Estimates, from a fitted model

Columns: ML-estimated shear modulus μ [GPa]; ML-estimated enthalpy of formation [eV atom⁻¹]
Al0.72Ga0.08V6.32Se0.88 is 72 -0.31
Y2AlB2 is 75 -0.59
La2Pb2O5S2 is 38 -2.25
Mg2Si0.79Sn0.18Ge0.02Sb0.01 is 44 -0.24
SiPt3 is 67 -0.59
C8N is 110 0.11
ZrC0.188B0.752 (Fm-3m, No. 225) is 120 -0.85
MnSbF7 is 15 -2.57
Al6P is 40 -0.14
V2GaC is 120 -0.49
CdSiSb2 is 25 -0.03
ZnCuPd2 is 53 -0.41
TiMn2C2 is 120 -0.46
Cu2Ga0.2Si0.8Se3 is 25 -0.40
Pr2InHg2 is 26 -0.62
Ba0.92Ni4Sb5.5Sn6.5 is 44 -0.32
yttrium zirconate is 90 -3.84
La3Zn2P3O14 is 48 -3.09
La0.25Y0.75CuO2.012 is 35 -2.62
Ba0.63Sr0.37Si2 is 33 -0.46
Al2Fe3Ge3Se12 is 21 -0.56
Fe1.84Ru0.16P (Pnma, No. 62) is 90 -0.48
Cu2Ga0.11Ge0.89Se3 is 22 -0.32
Ba2InO3I is 29 -2.47